compound, symmetry, case, functional, remark, result
interface between tantalum and gallium nitride (000-1), -, -, ML-r2SCAN meta-GGA, -, interface energy -0.26 J/m²
tetragonal erbium manganese iron germanide (ErMnFeGe2), P4/m, -, ML-r2SCAN meta-GGA, -, shear modulus 59 GPa
polar orthorhombic hafnia-structured hafnium oxide (210) covered by cobalt(0001), -, -, ML-r2SCAN+rVV10 with HSE06 band edges, -, electron barrier 2.66 eV
calcium carbonate (10-14) [R-3c] with a Ca5P3O12F(10-11) [P63/m] overlayer, -, -, ML-r2SCAN+rVV10 with HSE06 band edges, -, valence offset (film less substrate) -0.37 eV
tetragonal Te16Mo9W3Se8, P4/m, carriers: holes, "ML-HSE06 with spin-orbit coupling where it matters, averaged at 300 K, over all directions", -, mean hole mass in HSE06 1.00 mₑ
Ga0.51Ag0.32Te0.17 glass, -, -, ML-r2SCAN+rVV10, a learned potential made the glass, formation energy 0.07 eV/atom
cubic calcium aluminum phosphide (Ca3AlP3), P-43n, -, ML-r2SCAN meta-GGA, -, mean electron mass 0.82 m_e
monoclinic SnGe2As3, C2/m, -, ML-r2SCAN+rVV10, -, hole mass 0.35 m_e
monoclinic Tb8B5C12, C2/m, -, ML-r2SCAN meta-GGA, -, plasma frequency 2.43 eV
C6H6N6O3, Cmc21, -, ML-r2SCAN+rVV10, -, energy of formation -0.21 eV/atom
orthorhombic Hf2FePd2Pt2Rh, Pmmn, "Rh_i diffusion, path: the easiest", ML-r2SCAN on a learned potential's paths, -, migration barrier 0.61 eV
monoclinic Sc-Hf compound ScHf5, Cm, "Va_Sc^0 center, Sc-rich chemical potentials", ML-r2SCAN meta-GGA, -, defect formation energy 2.68 eV